Formula; Symmetry; Method; Plasma energy [eV]
ReYBa2O6; #225; ML-r2SCAN; 1.87
Al4Cu2RhSr; #166; ML-r2SCAN; 4.86
Pd6Ni6InSc10Ca; #71; ML-r2SCAN; 3.42
AlNi4Th; #216; ML-r2SCAN; 2.76